# ML estimates (not first-principles results)

At the ML-HSE06 level, CdPd<sub>2</sub>S<sub>4</sub> in Fd-3m shows an estimated band gap of 0.00 eV.
At the ML-HSE06 level, C20H20Br2N8 in P-1 shows an estimated band gap of 3.69 eV.
According to ML-HSE06, Al<sub>2</sub>Mg<sub>3</sub>P<sub>4</sub> in P-42m has an estimated band gap of 1.76 eV.
According to ML-HSE06, Al<sub>2</sub>Si<sub>2</sub>Sr in P-3m1 has an estimated band gap of 0.00 eV.
At the ML-HSE06 level, tin carbide in Iba2 shows an estimated band gap of 0.69 eV.
At the ML-HSE06 level, Cs<sub>3</sub>Ni<sub>3</sub>S<sub>5</sub>Se<sub>2</sub>V in P-4 shows an estimated band gap of 1.90 eV.
At the ML-HSE06 level, Al<sub>3</sub>Au<sub>4</sub>Ca<sub>2</sub> in Cmce shows an estimated band gap of 0.00 eV.
According to ML-HSE06, Hf2ScTa10Sn2C10 in R3m has an estimated band gap of 0.00 eV.
According to ML-HSE06, BaO<sub>6</sub>SbSi in P4<sub>2</sub>nm has an estimated band gap of 0.20 eV.
According to ML-HSE06, As<sub>6</sub>CaPt<sub>4</sub> in Pm has an estimated band gap of 0.13 eV.
At the ML-HSE06 level, RbAgBeSe2 in P-1 shows an estimated band gap of 2.73 eV.
According to ML-HSE06, Sr6NbAl2Cu6 in P-6 has an estimated band gap of 0.00 eV.
According to ML-HSE06, CeS<sub>6</sub>Sb<sub>3</sub> in P2<sub>1</sub>/m has an estimated band gap of 1.56 eV.
According to ML-HSE06, BiS<sub>3</sub>Sc in R3m has an estimated band gap of 2.10 eV.
At the ML-HSE06 level, Ca<sub>2</sub>Rb<sub>2</sub>Se<sub>6</sub>U in C2/m shows an estimated band gap of 1.95 eV.
At the ML-HSE06 level, Ti2Te3Se in Pm shows an estimated band gap of 0.00 eV.
According to ML-HSE06, Ca<sub>4</sub>Cr<sub>2</sub>Mn<sub>2</sub>O<sub>11</sub> in P3m1 has an estimated band gap of 1.92 eV.
According to ML-HSE06, CsHgNaS<sub>2</sub> in Cmme has an estimated band gap of 3.41 eV.
At the ML-HSE06 level, CdKSb in P6<sub>3</sub>/mmc shows an estimated band gap of 0.63 eV.
According to ML-HSE06, AsCo<sub>9</sub>HfInZn in I4/mmm has an estimated band gap of 0.00 eV.
At the ML-HSE06 level, Be<sub>2</sub>Gd<sub>2</sub>Ge<sub>2</sub>MgO<sub>10</sub> in P2<sub>1</sub>/c shows an estimated band gap of 5.90 eV.
According to ML-HSE06, C8H8O3 in P-1 has an estimated band gap of 3.79 eV.
According to ML-HSE06, C9H13Cl2NO2 in P21 has an estimated band gap of 5.10 eV.
According to an ML model of an optimally tuned hybrid with spin-orbit coupling, Y2FeN3 in C2/c has an estimated band gap of 1.76 eV.
According to ML-HSE06, NaSc3Se4 in R-3m has an estimated band gap of 0.00 eV.
At the ML-HSE06 level, O<sub>8</sub>Sn<sub>3</sub>Zr in Fmm2 shows an estimated band gap of 3.50 eV.
According to ML-DD-r2SCANH with spin-orbit coupling, BeAl2Se4 in I-42m has an estimated band gap of 3.83 eV.
At the ML-HSE06 level, GeSSe<sub>3</sub> in Ama2 shows an estimated band gap of 2.05 eV.
According to ML-GW (G0W0@r2SCAN), Mg<sub>2</sub>S<sub>8</sub>VY<sub>3</sub> in R-3m has an estimated band gap of 1.62 eV.
At the ML-DD-r2SCANH with spin-orbit coupling level, N<sub>4</sub>Na<sub>2</sub>ThW in Pc shows an estimated band gap of 3.82 eV.
At the ML-HSE06 level, BBaNaS<sub>3</sub> in C2/m shows an estimated band gap of 3.16 eV.
According to ML-HSE06, H<sub>9</sub>I<sub>5</sub>N<sub>3</sub>SnY<sub>2</sub> in Cmc2<sub>1</sub> has an estimated band gap of 1.28 eV.